Approximate values from a learned model for known or invented materials (not calculations)

Calculations on TlC4O2F2 (space group P-1) with ML-DFT-HSE06 yield an estimated electronic band gap of 3.96 eV.
Calculations on Ba2Zr2Zn17Ag7Pt2 (space group R-3m) with ML-DFT-r2SCAN yield a bare plasma frequency ω_pl of 3.14 eV.
With ML-r2SCAN+rVV10 with HSE06 band edges, we obtain for NiSi(001) on SrBi2Ta2O9(110) (remark: this method failed a lab check) a Φ_Bn of 0.27 eV.
With ML-r2SCAN+rVV10, we obtain for Fm-3m Li2S(110) on Pnma CaZrO3(010) (remark: this method failed a lab check) an interfacial work of separation of 1.20 J/m2.
Calculations on Fe2MoWO8F2 (space group P-1) with ML-r2SCAN+rVV10 yield a formation energy from the elements of -2.14 eV atom⁻¹.
With ML-DFT-PBEsol, we obtain for a BaZr5(30-31) slab (space group P6/mmm) a workfunction of 2.99 eV.
With ML-DD-RSH-CAM, we obtain for chlorine replacing sulfur in Cu2WS4 (space group I-42m) (remark: further charges may be stable) a (0/+) thermodynamic transition level above the valence band edge of 1.44 eV.
Calculations on Sr3Rh8Si6 (space group Fmmm) with ML-DFT-r2SCAN yield an electrical resistivity at 300 K of 31.1 μΩ·cm.
With ML-DFT-HSE06, we obtain for a vacancy on the rubidium sublattice in RbKAgP (space group P2_1/m) (remark: further charges may be stable) a (0/+) thermodynamic transition level above the valence band edge of 0.10 eV.
With ML-r2SCAN+rVV10, we obtain for Na2GaAlTe4 (space group I-42m) a hole effective mass of 0.62 m0.
With ML-r2SCAN+rVV10 with HSE06 band edges, we obtain for P21/c BaO2H2(10-1) on Im-3 IrP3(100) a valence band discontinuity ΔE_v (positive if higher in BaO2H2) of -3.28 eV.
With ML-RPBE, we obtain for a VCo3Ni18Mo2(110) slab (space group P4/n) a DFT (RPBE) adsorption energy for C* of 1.57 eV.